Rough figures, taken from calculations and perturbed at random.

Approximate HSE06 hybrid DFT | S(i) migration in garnet YAG (q=+2) | migration barrier for 3D diffusion | 1.1 eV
Note that the approximate r2SCAN with HSE06 band edges electron barrier height for a Zn/Cd2SeTe(001) Schottky junction (remark: this method failed a lab check: a barrier's change between two contacts on one III–V crystal; this method failed a lab check: a barrier's change between two nitrides or other such compounds on Si or Ge) is about 0.55 eV.
In this work, the shift in band alignment of Si0.5Ge0.5 with respect to silicon for Pb in place of Ge or Si at the interface of Si0.5Ge0.5 on Si(001) (1.69×10¹⁴ per cm²) (remark: the alloy is an ordered stand-in) at the approximate HSE06 hybrid DFT level is about 0.00 eV.
We report the approximate r2SCAN meta-GGA unrelaxed W_sep for crystalline Ta3TiN4 on amorphous ZrO2 (remark: a learned potential made the glass) as about 1.42 J/m2.
Within the approximate r2SCAN meta-GGA approximation, the migration barrier for 3D diffusion for Ag migration by the vacancy mechanism in Rh (Fm-3m, fcc, on Rh's site, paired with a vacancy of Rh) takes the value 1.75 eV.
